Surrogate-model predictions

Task: estimate the ML-predicted HSE06 result for tin hopping between interstitial positions in zinc-blende ZnSe (charge state +4).
Answer: migration barrier 1.74 eV

Task: estimate the ML-r2SCAN result for bromine hopping between interstitial positions in zinc-blende GaP (charge state +1).
Answer: migration barrier 1.26 eV

Task: estimate the ML-predicted r2SCAN result for nickel hopping between interstitial positions in tetragonal ZrO2 (charge state +1).
Answer: migration barrier 1.78 eV

Task: estimate the ML-predicted r2SCAN result for beryllium hopping between interstitial positions in diamond-cubic C (charge state +2).
Answer: migration barrier 1.34 eV